bismuth indium sulfide (BiIn2S4) in Imma, #74
functional: ML-r2SCAN+rVV10
shear elastic modulus: 11.1 GPa